Formula & Symmetry & Case & Theory & Remark & Result \\
\hline
Ba₂PCl(0001) on Y₃Ga₅O₁₂(110) (Ia3̄d) & - & - & ML-r2SCAN+rVV10 & this method failed a lab check & ideal work of separation (W_sep) 1.10 J/m² \\
K₃Pr(PO₄)₂ & P2₁/m & (010) face & ML-DFT-r2SCAN & - & surface formation energy 0.50 J/m² \\
amorphous Nb₀.₆₉Y₀.₃₁O₂.₁₉ & - & - & ML-r2SCAN+rVV10 & a learned potential made the glass & modulus of elasticity 85 GPa \\
La₁₀Sn₃Ge₃ & Imm2 & - & ML-DFT-r2SCAN & - & predicted Eg 0.00 eV \\
ScHfTaS₆ & Pbcn & - & ML-DFT-HSE06 & - & εs 32.4 \\
La₂Mg₂Te₅ & R3̄ & - & ML-r2SCAN+rVV10 & - & predicted Eg 1.60 eV \\
amorphous W₀.₅₈Te₀.₄₂O₂.₅₈ & - & - & ML-r2SCAN+rVV10 & a learned potential made the glass & modulus of elasticity 43.8 GPa \\
Ca2MgNi2Al3 & Cm & - & ML-DFT-r2SCAN & - & bulk elastic modulus 57 GPa \\